Approximate values from a learned model for known or invented materials

ML-DFT-r2SCAN run on Nb3In on amorphous SiO2 (remark: a learned potential made the glass) finished: unrelaxed work of separation = 0.64 J m⁻²